Surrogate-model predictions

* Pt3Sn (111)/TiAl-terminated antiperovskite-type Ti3AlC (001) stack: estimated r2SCAN+rVV10 (remark: this method has passed no lab check, and failed one on pairs that react) work of separation W_sep 3.94 J m⁻²
* Pca21 PtGeSe (010)/Ima2 Ba2In2O5 (100) stack: estimated r2SCAN+rVV10 work of separation W_sep 1.46 J m⁻²
* P4/mmm CoPt(001) on R-3m KSmS2(0001): estimated r2SCAN+rVV10 (remark: this method failed a lab check: work of separation) work of separation W_sep 0.45 J m⁻²
* CoAl (110)/A-type sesquioxide-type La2O3 (0001) stack: estimated r2SCAN+rVV10 (remark: this method failed a lab check: a work of adhesion's change between two substrates) work of separation W_sep 1.05 J m⁻²
* P6/mmm BaAg5 (10-10)/Pnma GeSe (100) stack: estimated r2SCAN+rVV10 (remark: this method failed a lab check: work of separation) work of separation W_sep 1 J m⁻²
* P4/nmm ZrSiS (001)/I4/mmm Tb2O2Te (102) stack: estimated r2SCAN+rVV10 (remark: this method failed a lab check: work of separation) work of separation W_sep 0.55 J m⁻²
* Cmc21 MoP2(010) on P63/m Si3N4(11-20): estimated r2SCAN+rVV10 (remark: this method failed a lab check: work of separation) work of separation W_sep 1.38 J m⁻²
* Fm-3m AgBr (110)/P213 ZrOS (110) stack: estimated r2SCAN+rVV10 work of separation W_sep 0.94 J m⁻²
* Sn(100) on B-ended YB2(0001) (aluminium diboride structure): estimated r2SCAN+rVV10 (remark: this method has passed no lab check, and failed one on pairs that react) work of separation W_sep 2.47 J m⁻²
* Pm-3m LaB6 (111)/Pm-3m PdCu3 (111) stack: estimated r2SCAN+rVV10 work of separation W_sep 2.27 J m⁻²
* Cmcm YSi (010)/P21/m ZrS3 (001) stack: estimated r2SCAN+rVV10 (remark: this method failed a lab check: work of separation) work of separation W_sep 1.78 J m⁻²
* Pm-3m TmIn3 (110)/P4/nmm ZrSiS (001) stack: estimated r2SCAN+rVV10 work of separation W_sep 1.08 J m⁻²
* Pm-3m NdZn (110)/Pm-3m ZrIr3 (100) stack: estimated r2SCAN+rVV10 work of separation W_sep 4.14 J m⁻²
* P6/mmm YCu5 (11-21)/P6/mmm LaCu2 (0001) stack: estimated r2SCAN+rVV10 work of separation W_sep 2.93 J m⁻²
* I-42m V3S (101)/Pbcn Mo2C (010) stack: estimated r2SCAN+rVV10 work of separation W_sep 4.92 J m⁻²
* P-6m2 MoC (10-10)/Pm-3m LaPd3 (111) stack: estimated r2SCAN+rVV10 work of separation W_sep 3.19 J m⁻²
* Pm-3m ThRh3 (110)/I4/mmm Dy2O2Te (103) stack: estimated r2SCAN+rVV10 (remark: this method failed a lab check: work of separation) work of separation W_sep 2.06 J m⁻²
* Pnma Nb2C (201)/P21/c Ba2TiO4 (001) stack: estimated r2SCAN+rVV10 (remark: this method failed a lab check: work of separation) work of separation W_sep 1.9 J m⁻²
* P63/mmc Os (10-10)/P21/c Pb2O3 (10-1) stack: estimated r2SCAN+rVV10 (remark: this method failed a lab check: work of separation) work of separation W_sep 3 J m⁻²
* I4/mcm V5Si3 (100)/Im-3m Nb (100) stack: estimated r2SCAN+rVV10 work of separation W_sep 5.44 J m⁻²
* I4/mcm Co2B (110)/I4/mmm Sr4P2O (001) stack: estimated r2SCAN+rVV10 (remark: this method failed a lab check: work of separation) work of separation W_sep 1.87 J m⁻²
* Pm-3n Nb3Pt (111)/P4/mmm NbIr (101) stack: estimated r2SCAN+rVV10 work of separation W_sep 4.5 J m⁻²
* C2/m CoGe (110)/P21/m MoTe2 (001) stack: estimated r2SCAN+rVV10 work of separation W_sep 1.23 J m⁻²
* P4/mbm Ta3B2 (100)/P63/mmc Co (0001) stack: estimated r2SCAN+rVV10 work of separation W_sep 4.66 J m⁻²